amorphous As68Se24Te8 / ML-r2SCAN+D3 (remark: a learned potential made the glass) / estimated gap without tail states 1.35 eV
silicon-arsenic glass (19 at.% Si and 81 at.% As) / ML-r2SCAN+D3 (remark: a learned potential made the glass) / estimated gap without tail states 1.50 eV
silicon-tellurium-sulfur glass (23 at.% Si, 24 at.% Te and 53 at.% S) / ML-r2SCAN+D3 (remark: a learned potential made the glass) / estimated gap without tail states 1.81 eV
amorphous La39Si31Sr30 oxide / ML-HSE06 hybrid DFT (remark: a learned potential made the glass) / estimated gap with tail states 5.17 eV
gallium-germanium-arsenic-sulfur glass (17 at.% Ga, 59 at.% Ge, 5 at.% As and 19 at.% S) / ML-HSE06 hybrid DFT (remark: a learned potential made the glass) / estimated gap without tail states 1.73 eV
germanium-arsenic-sulfur glass (12 at.% Ge, 25 at.% As and 63 at.% S) / ML-HSE06 hybrid DFT (remark: a learned potential made the glass) / estimated gap without tail states 2.93 eV
germanium-arsenic-selenium glass (16 at.% Ge, 48 at.% As and 36 at.% Se) / ML-r2SCAN+D3 (remark: a learned potential made the glass) / estimated gap without tail states 1.46 eV
germanium-arsenic-tellurium-sulfur glass (34 at.% Ge, 11 at.% As, 7 at.% Te and 48 at.% S) / ML-HSE06 hybrid DFT (remark: a learned potential made the glass) / estimated gap without tail states 2.19 eV
Si₂₅.₅Y₇.₄La₆.₃O₃₉.₅N₂₁.₃ glass / ML-r2SCAN meta-GGA (remark: a learned potential made the glass) / estimated gap with tail states 3.40 eV
germanium-arsenic-selenium glass (6 at.% Ge, 10 at.% As and 84 at.% Se) / ML-HSE06 hybrid DFT (remark: a learned potential made the glass) / estimated gap without tail states 2.24 eV
germanium-silicon-antimony glass (22 at.% Ge, 57 at.% Si and 21 at.% Sb) / ML-r2SCAN+D3 (remark: a learned potential made the glass) / estimated gap without tail states 1.45 eV
Si₃₅Ti₁.₅O₄₅.₂N₁₈.₄ glass / ML-HSE06 hybrid DFT (remark: a learned potential made the glass) / estimated gap with tail states 3.46 eV
Si-Sc-Ti-O glass (cation ratio Si:Sc:Ti = 65:28:7) / ML-HSE06 hybrid DFT (remark: a learned potential made the glass) / estimated gap with tail states 4.95 eV
Mg-Al-Si-O glass (cation ratio Mg:Al:Si = 49:40:11) / ML-HSE06 hybrid DFT (remark: a learned potential made the glass) / estimated gap with tail states 4.86 eV
germanium-arsenic-antimony-selenium-sulfur glass (14 at.% Ge, 8 at.% As, 4 at.% Sb, 51 at.% Se and 23 at.% S) / ML-r2SCAN+D3 (remark: a learned potential made the glass) / estimated gap without tail states 1.85 eV
amorphous Al43Si34Sr15Ti8 oxide / ML-r2SCAN meta-GGA (remark: a learned potential made the glass) / estimated gap with tail states 3.50 eV